ML-HSE06+SOC gives the In₀.₃₁₂₅Al₀.₆₈₇₅As₀.₇₅P₀.₂₅/Al₀.₆₈₇₅In₀.₃₁₂₅P heterojunction on a (001) In₀.₃₁₂₅Al₀.₆₈₇₅P substrate (remark: this method failed a lab check) a hole barrier from the first layer into the second of 0.5 eV.
ML-HSE06+SOC predicts that InAs0.5625P0.4375/Ge on GaAs(110) (remark: this method failed a lab check) has a hole barrier from the first layer into the second of -0.4 eV.
ML-HSE06+SOC predicts that In0.6875Ga0.3125P/InAs0.3125P0.6875 on Ge(110) (remark: this method failed a lab check) has a hole barrier from the first layer into the second of -0.4 eV.
ML-HSE06+SOC gives the Ga₀.₁₂₅Al₀.₈₇₅P/Al₀.₈₇₅Ga₀.₁₂₅As₀.₈₁₂₅P₀.₁₈₇₅ heterojunction on a (001) GaAs substrate (remark: this method failed a lab check) a hole barrier from the first layer into the second of -0.3 eV.